Estimates from a network trained on simulations (not first-principles results):

* scandium palladium manganese germanide (ScPdMnGe₂) (I4̄m2, no. 119): ML-r2SCAN Im ε_inter at ħω = 3 eV 12.7